Surrogate-model predictions

Compound & Space group & System & Theory & Remark & Result \\
\hline
4H-SiC & - & one Bi atom in place of a host Si atom next to Cl at an interstitial site & ML-estimated HSE06 & - & charge-conserving binding energy for Bi_Si(+1) + Cl_i(-1) → Bi_Si–Cl_i(0) 0.92 eV \\
monoclinic ZrO2 & P21/c & first-neighbour pair formed by one Mo atom in place of a host Zr atom and P on the O sublattice & ML-HSE06 & shallow levels aren't counted & +7/+5 thermodynamic level (from VBM) 1.79 eV \\
2H-AlN & - & nearest-neighbor pair of a Cl atom at an interstitial site and Br on the N site & surrogate HSE06 & - & binding energy for all-neutral constituents 1.98 eV \\
diamond cubic Si & Fd$\bar{3}$m & interstitial vanadium atom neighboring an interstitial nickel atom & ML-DFT-HSE06 & - & binding energy of the complex (Ni$_\text{i}^{×}$ + vanadium$_\text{i}^{••}$ -> (Ni$_\text{i}$–vanadium$_\text{i}$)$^{••}$, positive if bound) 0.19 eV \\
anatase TiO2 & - & La at a site normally held by Ti adjacent to interstitial Cr & estimated HSE06 & shallow levels aren't counted & location of ε(+3/+2) above the valence band edge 1.59 eV \\
GaSb & F-43m & Hf on Ga moving with a neighbouring V_Ga in the -1 charge state, zinc-blende & ML-estimated HSE06 & - & long-range migration barrier 1.88 eV \\
InGaZnO4 & P2/m & substitutional As on the Ga site immediately neighbouring the Re_Ga substitutional defect, an ordered alloy & ML-estimated HSE06 & - & charge-conserving binding energy for As_Ga(+2) + Re_Ga(+4) → As_Ga–Re_Ga(+6) -1.94 eV \\
2H-WSe2 & P63/mmc & P at a Se site next to substitutional Si on the W sublattice & estimated HSE06 & - & binding energy (positive if they attract) (Fermi level at the valence band's top) 0.2 eV \\